Estimates, from a fitted model

ML-estimated Debye temperature [kelvin]:
InAgZrS₄ | 231
K0.9Na0.1Co1.71As2 | 244
NaBaF₃ [Pm3̄m, #221] | 356
NbNi₂Pb | 173
K₆Cl₄O | 232
Ti₃TaAgO₉ | 485
Cr₀.₉₄Ni₀.₀₆ [Im3̄m, #229] | 592
CrB₅BrO₁₁ | 449